| formula | symmetry | functional | m*_h,∥c [m_0] |
|---|---|---|---|
| Tl2SrCr2O8 | R-3m | ML-r2SCAN meta-GGA | 1.94 |
| SrAlPO | Pmc21 | ML-r2SCAN meta-GGA | 1.69 |
| K2Cd(C2O4)2 | Pnma | ML-r2SCAN meta-GGA | 12.2 |
| Ca4N2S | Cmcm | ML-r2SCAN meta-GGA | 3.1 |
| Zn2SnCl6 | P-31m | ML-r2SCAN+rVV10 | 0.99 |
| SrCaPdO3 | C2/m | ML-r2SCAN meta-GGA | 7.4 |
| Ba12Al14O33 | I-4 | ML-r2SCAN meta-GGA | 14.0 |
| Zn2AlCr3Se8 | R-3m | ML-r2SCAN meta-GGA | 1.52 |
| Sr13Bi6F43 | R3 | ML-r2SCAN meta-GGA | 15.9 |
| HfSeO5 | C2/c | ML-r2SCAN meta-GGA | 1.99 |
| Na6FeO4 | P42/nmc | ML-r2SCAN+U | 21.5 |
| Ba2Cu2HfSe5 | C2/m | ML-r2SCAN+rVV10 | 0.86 |